## Ni7CdAs2 (I4/mmm), Ni migration by the vacancy mechanism, path: the easiest
ML-r2SCAN on a learned potential's paths results
activation barrier for hopping: 0.83 eV

## CdTe/Hg0.6875Cd0.3125S0.125Se0.0625Te0.8125 on CdTe(110)
ML-HSE06 with spin–orbit coupling results
remark: this method failed a lab check
valence band offset (CdTe relative to Hg0.6875Cd0.3125S0.125Se0.0625Te0.8125): -0.29 eV

## Zr3Hf/a-ZrO2, with 2 interfacial O atoms per nm²
ML-r2SCAN meta-GGA results
remark: a learned potential made the glass
work of adhesion Wad for rigid separation: 4.17 J/m^2

## GaIrPd2(0001) (P6_3/mmc, No. 194)
an ML model of the study of adsorption in HSE06 (starting from r2SCAN's structures) results
adsorption energy E_ads of OH calculated with the HSE06 hybrid functional: 0.53 eV